Surrogate-model predictions

crystal	symmetry	case	theory	remark	result
ferroelectric orthorhombic HfO2	-	substitutional As on the O site directly beside a single Ba atom replacing Hf	ML-predicted HSE06	shallow levels aren't counted	+3/+1 thermodynamic level below the CBM 3.89 eV
bulk hexagonal BN	-	C_N-In_B pair	ML-estimated HSE06	shallow levels aren't counted	ε(+1/0) above the valence band maximum 0.99 eV
hexagonal La2O3	-	Nb on La's site next to Sn on La's site	ML-HSE06	shallow levels aren't counted	position of the -3/-5 level above the VBM 5.27 eV
wurtzite AlN	-	Nb_Al-Y_Al complex	ML-HSE06	shallow levels aren't counted	distance of the -1/-2 level below the conduction band 0.08 eV
B4 ZnO	-	interstitial Li next to interstitial Zn	ML-predicted HSE06	shallow levels aren't counted	thermodynamic charge transition level (+3/+1) from the valence band 2.28 eV
InGaZnO4	P2/m	one Ga atom in an interstitial position in the first coordination shell of Ti at a site normally held by Ga, an ordered alloy	surrogate HSE06	-	association energy for Ti_Ga(+1) + Ga_i(+1) → Ti_Ga–Ga_i(+2) -0.25 eV
YOF	-	Pd_int, q = +2, rhombohedral	surrogate HSE06	-	activation energy for migration 1.95 eV
diamond cubic Si	Fd-3m	S_Si substitutional defect and a single F interstitial side by side	estimated HSE06	-	neutral binding energy 1.86 eV
monoclinic Ga2O3	-	Li-on-Ga substitution in the first coordination shell of Cl on the O sublattice	surrogate HSE06	-	binding energy (positive if they attract) (Cl_O(+1) + Li_Ga(0) → Cl_O–Li_Ga(+1)) 1.2 eV
3C-SiC	F-43m	Mg_C-Sb_Si complex	estimated HSE06	-	binding energy at E_F = the valence band's top -0.36 eV
monoclinic ZrO2	-	extra Ni atom between lattice sites as a nearest neighbour of substitutional F on the O site	estimated HSE06	-	binding energy when E_F lies at the host's own trapped hole's level -1.07 eV
HfZrO4	Pc	Ba on Zr's site next to a vacancy of O, an ordered alloy	surrogate HSE06	-	energy released by the reaction Ba_Zr(-2) + v_O(+2) → Ba_Zr–v_O(0) 2.29 eV
zinc-blende GaSb	F-43m	first-neighbour pair formed by Mg on the Ga sublattice and Ga on the Sb sublattice	ML-predicted HSE06	shallow levels aren't counted	transition level above valence band (0/-1) 0.03 eV
litharge-type SnO	-	interstitially diffusing Ge [+2]	estimated HSE06	-	energy barrier for diffusion (excluding formation) 1.01 eV
beta-Si3N4	P63/m	Hf on the Si sublattice in the first coordination shell of Ta at a site normally held by Si	ML-HSE06	-	binding energy of the -3 complex 0.28 eV
low quartz (SiO2)	-	Sc_Si-O_i complex	ML-predicted HSE06	-	energy gain upon Sc_Si(0) + O_i(0) → Sc_Si–O_i(0) 1.89 eV
zinc-blende GaP	F-43m	Li on Ga's site next to Y on Ga's site	ML-HSE06	shallow levels aren't counted	transition level above valence band (0/-1) 0.24 eV
ZnSe	F-43m	Mn migration by the interstitial mechanism, zinc-blende, charge 0	ML-r2SCAN	-	long-range migration barrier 0.45 eV
ZnS	F-43m	As_Zn with a neighbouring V_Zn with charge +1, zinc-blende	ML-r2SCAN	-	migration energy 2.14 eV
zircon, ZrSiO4	-	Ta substituting for Zr immediately neighbouring one In atom in place of a host Zr atom	surrogate HSE06	-	complex binding energy for total charge +1 0.06 eV
zinc-blende GaAs	-	complex of F at a site normally held by As and a single Zn atom replacing Ga at nearest-neighbour separation	ML-predicted HSE06	shallow levels aren't counted	+1/-1 level below the conduction band minimum 0.29 eV
HfSiO4	I41/amd	Re_int with charge +1, zircon-type	estimated r2SCAN	-	hopping barrier for long-range diffusion 1.34 eV
α-Al2O3	-	chlorine at an oxygen site next to a manganese interstitial	estimated HSE06	-	pair binding energy for a Fermi level at mid-gap -0.24 eV
2H-MoS2	-	Be on Mo's site next to Sn on Mo's site	estimated HSE06	-	pair binding energy at total charge 0 0.67 eV
tetragonal SrTiO3	-	nearest-neighbour pair of the Mg_Ti substitutional defect and the Be-on-Sr substitution	ML-predicted HSE06	-	defect-pair binding energy for Be_Sr(0) + Mg_Ti(-2) → Be_Sr–Mg_Ti(-2) 0.12 eV
wurtzite BeO	-	N_O-V_O pair	ML-predicted HSE06	-	binding energy of the pair in charge state 0 0.95 eV
alpha-GaN	-	Ge on Ga's site next to interstitial K	estimated HSE06	shallow levels aren't counted	transition level above valence band (+2/0) 3.15 eV
hexagonal GeO2	-	S_O-N_i pair	ML-HSE06	shallow levels aren't counted	0/-1 ionization level above the VBM 3.59 eV
fluorite CeO2	-	N substituting for O in the first coordination shell of one Zr atom in place of a host Ce atom	surrogate HSE06	-	binding energy when E_F lies at mid-gap 0.41 eV
zinc-blende InP	-	empty P lattice site directly beside Nb occupying one In site	ML-predicted HSE06	shallow levels aren't counted	+2/+1 thermodynamic level (from VBM) 0.39 eV
diamond (C)	-	substitutional Ru on the C site paired with the As-on-C substitution at nearest-neighbour distance	ML-estimated HSE06	shallow levels aren't counted	transition level above valence band (+3/+2) 0.87 eV
rhombohedral LaAlO3	-	Cd_La-V_Al pair	ML-estimated HSE06	-	binding energy (positive if they attract) (Fermi level at the valence band's top) 0.33 eV